| Crystal | Functional | Remark | Result |
|---|---|---|---|
| Ba$_{0.5}$Ca$_{0.5}$Hf$_{0.25}$Sn$_{0.75}$O$_{3}$/potassium tantalate heterostructure on La$_{0.5}$Bi$_{0.5}$InO$_{3}$(001) | an ML model of a dielectric-dependent hybrid + SOC | this method failed a lab check | barrier height for electrons going from Ba$_{0.5}$Ca$_{0.5}$Hf$_{0.25}$Sn$_{0.75}$O$_{3}$ to KTaO$_{3}$ -0.8 eV |
| KTa₀.₅Sb₀.₅O₃/BiAl₀.₇₅Ga₀.₂₅O₃ heterojunction, strained to PbSn₀.₅Ti₀.₅O₃ (001) | an ML model of a dielectric-dependent hybrid + SOC | this method failed a lab check | barrier height for electrons going from KTa$_{0.5}$Sb$_{0.5}$O$_{3}$ to BiAl$_{0.75}$Ga$_{0.25}$O$_{3}$ -1.2 eV |
| β-Al1.5In0.5O3/β-Al0.5In0.25Ga1.25O3 on β-AlGaO3(001) | an ML model of a dielectric-dependent hybrid + SOC | this method failed a lab check | barrier height for electrons going from β-Al$_{1.5}$In$_{0.5}$O$_{3}$ to β-Al$_{0.5}$In$_{0.25}$Ga$_{1.25}$O$_{3}$ -0.6 eV |
| bismuth indate/Sr$_{0.5}$Ca$_{0.5}$ZrO$_{3}$ heterostructure on Ba$_{0.5}$Ca$_{0.5}$Zr$_{0.5}$Hf$_{0.5}$O$_{3}$(001) | an ML model of a dielectric-dependent hybrid + SOC | this method failed a lab check | barrier height for electrons going from BiInO$_{3}$ to Sr$_{0.5}$Ca$_{0.5}$ZrO$_{3}$ 1.3 eV |
| β-AlGaO$_{3}$/β-Al$_{0.5}$In$_{0.25}$Ga$_{1.25}$O$_{3}$ heterostructure on β-Al$_{1.5}$In$_{0.25}$Ga$_{0.25}$O$_{3}$(010) | an ML model of a dielectric-dependent hybrid + SOC | this method failed a lab check | barrier height for electrons going from β-AlGaO$_{3}$ to β-Al$_{0.5}$In$_{0.25}$Ga$_{1.25}$O$_{3}$ -0.9 eV |
| β-(Al$_{0.75}$In$_{0.25}$)$_{2}$O$_{3}$/β-AlGaO$_{3}$ heterostructure on β-Al$_{0.75}$In$_{0.25}$GaO$_{3}$(010) | an ML model of a dielectric-dependent hybrid + SOC | this method failed a lab check | barrier height for electrons going from β-Al$_{1.5}$In$_{0.5}$O$_{3}$ to β-AlGaO$_{3}$ 0.3 eV |
| strontium titanate/lead metastannate heterostructure on Ba$_{0.5}$Pb$_{0.5}$TiO$_{3}$(001) | an ML model of a dielectric-dependent hybrid + SOC | this method failed a lab check | barrier height for electrons going from SrTiO$_{3}$ to PbSnO$_{3}$ 0.0 eV |
| PbZr$_{0.75}$Sn$_{0.25}$O$_{3}$/barium stannate heterostructure on SrHf$_{0.75}$Ti$_{0.25}$O$_{3}$(001) | an ML model of a dielectric-dependent hybrid + SOC | this method failed a lab check | barrier height for electrons going from PbZr$_{0.75}$Sn$_{0.25}$O$_{3}$ to BaSnO$_{3}$ -1.1 eV |
| LaAl$_{0.5}$Sc$_{0.5}$O$_{3}$/SrHf$_{0.25}$Sn$_{0.75}$O$_{3}$ heterostructure on Sr$_{0.5}$Pb$_{0.5}$HfO$_{3}$(001) | an ML model of a dielectric-dependent hybrid + SOC | this method failed a lab check | barrier height for electrons going from LaAl$_{0.5}$Sc$_{0.5}$O$_{3}$ to SrHf$_{0.25}$Sn$_{0.75}$O$_{3}$ -1.5 eV |
| BiAl₀.₅Sc₀.₅O₃/Sr₀.₅Ca₀.₅Zr₀.₅Hf₀.₅O₃ heterojunction, strained to KNbO₃ (001) | an ML model of a dielectric-dependent hybrid + SOC | this method failed a lab check | barrier height for electrons going from BiAl$_{0.5}$Sc$_{0.5}$O$_{3}$ to Sr$_{0.5}$Ca$_{0.5}$Zr$_{0.5}$Hf$_{0.5}$O$_{3}$ 1.8 eV |
| KTa$_{0.5}$Nb$_{0.5}$O$_{3}$/lanthanum indate heterostructure on LaAlO$_{3}$(001) | an ML model of a dielectric-dependent hybrid + SOC | this method failed a lab check | barrier height for electrons going from KTa$_{0.5}$Nb$_{0.5}$O$_{3}$ to LaInO$_{3}$ 2.0 eV |
| KTa$_{0.75}$Nb$_{0.25}$O$_{3}$/strontium stannate heterostructure on La$_{0.5}$Y$_{0.5}$ScO$_{3}$(001) | an ML model of a dielectric-dependent hybrid + SOC | this method failed a lab check | barrier height for electrons going from KTa$_{0.75}$Nb$_{0.25}$O$_{3}$ to SrSnO$_{3}$ 0.5 eV |